Rough figures, taken from calculations and perturbed at random.

In the case of a complex of a substitutional Sn dopant and a substitutional N dopant in germanium, the Eb for (N_Ge–Sn_Ge) (q = +1) from N_Ge (q = +1) + Sn_Ge (q = 0) (> 0 is attractive) from approximate HSE06 is about 0.59 eV.
In the case of a complex of a Sb vacancy defect and a Te-for-Sb substitution in gallium antimonide (remark: Te_Sb–v_Sb(0) can rearrange into a lower defect; the host may rearrange around Te_Sb–v_Sb(0); Te_Sb–v_Sb can rearrange into a lower defect; v_Sb(-1) can rearrange into a lower defect; v_Sb can rearrange into a lower defect), the Eb for (Te_Sb–v_Sb) (q = 0) from Te_Sb (q = +1) + v_Sb (q = -1) (> 0 is attractive) from approximate HSE06 is 0.5 eV.
System: MgS0.8125Se0.1875/ZnSe on GaAs(001); functional: approximate HSE06 + SOC; valence band lineup (MgS0.8125Se0.1875 measured from ZnSe): -1.13 eV.
The approximate r2SCAN+rVV10 work of separation per unit area for TiS3 (001) (P2_1/m) grown on CaAl4O7 (110) (C2/c) is 0.00 J m-2.
The table lists the approximate r2SCAN segregation energy relative to bulk silicon for C_Ge or C_Si at the Si0.5Ge0.5/Si(110) interface (1.19 x 10^14 cm^-2) (remark: the alloy is an ordered stand-in) as -0.1 eV.
The approximate HSE06 data give the (+1/0) thermodynamic transition level above the valence band edge for S on C's site next to a vacancy of C in C (Fd-3m) (remark: at or just beyond a band edge in HSE06) as about -0.4 eV.
Density functional theory with approximate r2SCAN puts the energy to transfer the dopant from the GaAs interior to the interface for Na in an interfacial interstitial site of the GaAs/Ge(001) heterostructure (1.55 x 10^14 cm^-2) at -0.20 eV.
The approximate HSE06 value of the Eb for neutral pair from neutral constituents (> 0 is attractive) for Zr on Al's site next to interstitial H in α-Al2O3 (R-3c) is about 3.32 eV.
Next is Bi_As or Bi_P at the In0.5Ga0.5As/InP(001) interface (1.43 x 10^14 cm^-2), where approximate HSE06 puts the dopant energy on the As sublattice deep inside In0.5Ga0.5As, relative to the primary interface site at about -0.05 eV.
The conduction band lineup (BP measured from MgTe) for F-43m BP(110) on P63mc MgTe(10-10), according to approximate r2SCAN+rVV10 with HSE06 band edges, is about -0.79 eV.
Approximate HSE06 puts the (+2/0) thermodynamic transition level above the valence band edge for a complex of an O vacancy defect and an Al-for-Ga substitution in IGZO (P2/m, no. 10, chemically ordered alloy) at 2.31 eV.
